Estimated by a model fitted to DFT

Fm-3m ScSe(100) on Pm-3m ErMg(110)
functional: estimated r2SCAN+rVV10
work per unit area to separate the interface into two free surfaces: 1.47 J m-2

Sr-terminated SrZrO3(010) covered by Os(0001)
functional: estimated r2SCAN+rVV10
remark: this method failed a lab check: a work of adhesion's change between two substrates
reversible work per unit area to separate the interface into two free surfaces: 0.99 J m-2

I4/mmm In(101) on a R-3m Sr2NI(0001) substrate
functional: estimated r2SCAN+rVV10
remark: this method failed a lab check: work of separation
work per unit area to separate the interface into two free surfaces: 0.26 J m-2

Cmcm ScSi(001) on Pmmn Ag3Sn(100)
functional: estimated r2SCAN+rVV10
work per unit area to separate the interface into two free surfaces: 1.78 J m-2

R-3m Y2C(10-14) on R-3c LaAlO3(11-20)
functional: estimated r2SCAN+rVV10
remark: this method failed a lab check: work of separation
work per unit area to separate the interface into two free surfaces: 1.68 J m-2

Fd-3m NdPt2(111) on a P63/mmc Re(0001) substrate
functional: estimated r2SCAN+rVV10
work per unit area to separate the interface into two free surfaces: 3.98 J m-2

F-43m ZnS(110) on a R-3m Sb2Te3(0001) substrate
functional: estimated r2SCAN+rVV10
work per unit area to separate the interface into two free surfaces: 0.27 J m-2

Fd-3m PrMg2(100) on a Fm-3m VN(100) substrate
functional: estimated r2SCAN+rVV10
work per unit area to separate the interface into two free surfaces: 2.03 J m-2

Fm-3m Ag(110) on a Pnma SrZrO3(001) substrate
functional: estimated r2SCAN+rVV10
remark: this method failed a lab check: work of separation
work per unit area to separate the interface into two free surfaces: 0.97 J m-2

I4/mmm ZrH2(101) on a P63/mmc MgMoN2(0001) substrate
functional: estimated r2SCAN+rVV10
remark: this method failed a lab check: work of separation
work per unit area to separate the interface into two free surfaces: 1.65 J m-2

R-3m Bi(01-12) on a Pm-3n V3Si(100) substrate
functional: estimated r2SCAN+rVV10
work per unit area to separate the interface into two free surfaces: 2.4 J m-2

P6/mmm La10Si8O3(10-10) on a P4/mmm TiAlN2(110) [rock salt (100)] substrate
functional: estimated r2SCAN+rVV10
work per unit area to separate the interface into two free surfaces: 1.17 J m-2

Fm-3m Ir(110) on a P63mc Ru7B3(11-20) substrate
functional: estimated r2SCAN+rVV10
work per unit area to separate the interface into two free surfaces: 5.57 J m-2

P6/mmm Li3N(10-10) on an I4/mmm CsAuCl3(001) substrate
functional: estimated r2SCAN+rVV10
work per unit area to separate the interface into two free surfaces: 0.61 J m-2

Imma BaAg2(011) on a P3121 BiPO4(10-10) substrate
functional: estimated r2SCAN+rVV10
remark: this method failed a lab check: work of separation
work per unit area to separate the interface into two free surfaces: 1.35 J m-2

Sc-terminated ScB2(0001) covered by Pt(111)
functional: estimated r2SCAN+rVV10
remark: this method has passed no lab check, and failed one on pairs that react
reversible work per unit area to separate the interface into two free surfaces: 5.51 J m-2

P63/mcm Zr5Ge3(10-10) on a Pbam Bi2Al4O9(010) substrate
functional: estimated r2SCAN+rVV10
remark: this method failed a lab check: work of separation
work per unit area to separate the interface into two free surfaces: 2.7 J m-2

P42/mnm FeGa3(001) on a Pm-3m BaZrO3(100) substrate
functional: estimated r2SCAN+rVV10
work per unit area to separate the interface into two free surfaces: 1.32 J m-2

Fm-3m CaF2(111) on a F-43m AlAs(111)A substrate
functional: estimated r2SCAN+rVV10
work per unit area to separate the interface into two free surfaces: 1.25 J m-2

Fm-3m Pt(111) on Fm-3m LaH2(110)
functional: estimated r2SCAN+rVV10
work per unit area to separate the interface into two free surfaces: 2.87 J m-2

Cmcm Pd3S(001) on Im-3m W(100)
functional: estimated r2SCAN+rVV10
work per unit area to separate the interface into two free surfaces: 4.42 J m-2

C2/c Cu6Sn5(001) on Fd-3m SrPd2(100)
functional: estimated r2SCAN+rVV10
work per unit area to separate the interface into two free surfaces: 2.3 J m-2

Si2N2O(110) covered by Zr(0001)
functional: estimated r2SCAN+rVV10
remark: this method failed its lab check
reversible work per unit area to separate the interface into two free surfaces: 2.86 J m-2

P-31c Ti3O(0001) on P4/mmm CoPt(100)
functional: estimated r2SCAN+rVV10
work per unit area to separate the interface into two free surfaces: 5.43 J m-2

MgTiO3(0001) covered by Pd(111)
functional: estimated r2SCAN+rVV10
remark: this method failed a lab check: a work of adhesion's change between two substrates
reversible work per unit area to separate the interface into two free surfaces: 0.99 J m-2

P-3m1 Hf2N2S(01-11) on an I-42m Cu2CdGeTe4(110) substrate
functional: estimated r2SCAN+rVV10
work per unit area to separate the interface into two free surfaces: 0.71 J m-2

Pnma Ru4Si3(001) on P-421m BaS3(001)
functional: estimated r2SCAN+rVV10
remark: this method failed a lab check: work of separation
work per unit area to separate the interface into two free surfaces: 1.44 J m-2

I4/mcm Ni2B(101) on a R32 Ni3S2(10-11) substrate
functional: estimated r2SCAN+rVV10
work per unit area to separate the interface into two free surfaces: 2.8 J m-2

P6/mmm NbB2(10-11) on a Cmcm SrSn(010) substrate
functional: estimated r2SCAN+rVV10
work per unit area to separate the interface into two free surfaces: 1.23 J m-2

P42/mnm MoO2(101) on a P63/mmc Ru(10-11) substrate
functional: estimated r2SCAN+rVV10
work per unit area to separate the interface into two free surfaces: 3.11 J m-2

P63/mmc ZrNi3(0001) on a Cmc21 Al4CO4(110) substrate
functional: estimated r2SCAN+rVV10
remark: this method failed a lab check: work of separation
work per unit area to separate the interface into two free surfaces: 1.64 J m-2

Pnma ZrPtGe(001) on Pm-3m CuAu3(100)
functional: estimated r2SCAN+rVV10
work per unit area to separate the interface into two free surfaces: 3.07 J m-2